R3̄m NaHoS₂ (101̄4) on top of I4̄2d SiO₂ (100) by ML-r2SCAN+rVV10 (remark: this method failed a lab check) => interface separation energy 1.4 J m-2
R3̄m As (0001) on top of Fm3̄m K₂PtCl₆ (110) by ML-r2SCAN+rVV10 (remark: this method failed a lab check) => interface separation energy 0.2 J m-2
Fm3̄m VN (100) on top of Pnma Ca₂GeO₄ (010) by ML-r2SCAN+rVV10 (remark: this method failed a lab check) => interface separation energy 1.1 J m-2
P4/nmm BiOF(001) on Fm-3m CaS(100) by ML-r2SCAN+rVV10 (remark: this method failed a lab check) => interface separation energy 0.7 J m-2
Fm3̄m SrCl₂ (110) on top of Fdd2 PdF₄ (110) by ML-r2SCAN+rVV10 (remark: this method failed a lab check) => interface separation energy 0.9 J m-2
Fm3̄m Na₂O (111) on top of C2/m Ga₂O₃ (100) by ML-r2SCAN+rVV10 (remark: this method failed a lab check) => interface separation energy 0.7 J m-2
Fm-3m KCl(100) on Pmmm KAuO2(001) by ML-r2SCAN+rVV10 (remark: this method failed a lab check) => interface separation energy 0.3 J m-2
Fm3̄m Au (110) on top of Pnma LaLuO₃ (100) by ML-r2SCAN+rVV10 (remark: this method failed a lab check) => interface separation energy 1.2 J m-2
Fd3̄m LiGa (100) on top of Fm3̄m HfN (100) by ML-r2SCAN+rVV10 (remark: this method failed a lab check) => interface separation energy 1.6 J m-2
P4mm BaTiO₃ (100) on top of F4̄3m GaP (100) by ML-r2SCAN+rVV10 (remark: this method failed a lab check) => interface separation energy 1.4 J m-2
Fd3̄m Si (100) on top of R3̄m MgB₉N (0001) by ML-r2SCAN+rVV10 (remark: this method failed a lab check) => interface separation energy 2.7 J m-2
P3₁21 AlPO₄ (101̄0) on top of P3̄m1 HfSe₂ (0001), fit 2 by ML-r2SCAN+rVV10 (remark: this method failed a lab check) => interface separation energy 0.2 J m-2
R3̄m PdCoO₂ (011̄2) on top of F4̄3m CdSe (110) by ML-r2SCAN+rVV10 (remark: this method failed a lab check) => interface separation energy 0.7 J m-2
P-4m2 CdZnTe2(100) [zincblende (110)] on P-4m2 GaInP2(112) [zincblende (110)] by ML-r2SCAN+rVV10 (remark: this method failed a lab check) => interface separation energy 0.6 J m-2
P3̄m1 PtTe₂ (0001) on top of C2/m Al₂O₃ (100) by ML-r2SCAN+rVV10 (remark: this method failed a lab check) => interface separation energy 0.3 J m-2
I4/mcm Ni₂B (110) on top of P2₁/c MoO₂ (101̄) by ML-r2SCAN+rVV10 (remark: this method failed a lab check) => interface separation energy 2.4 J m-2